Estimates, from a fitted model

# ML-estimated band gap E_g [electron-volts]; ML-estimated mean atomic volume [Å³/atom]; ML-estimated Debye temperature [K]; ML-estimated high-frequency relative permittivity
Ga0.91In0.09N [P63mc, #186] 3.0 11.8 590 5.2
Rb4SnH6 3.2 22 186 3.25
MnP2S6 [Pmna, #53] 2.6 22 227 5.7
Cu0.881Ga5.544Se2.8785O4.6965 2.0 16.2 317 5.4
CoPTe 0.34 16.9 441 20.6
Ba0.92Eu0.08BiTe3 0.37 36 157 16.6
V0.97P0.03Zn2BiO6 2.5 13.0 325 4.35
Ga1.02In0.98Se3 2.1 26 204 6.5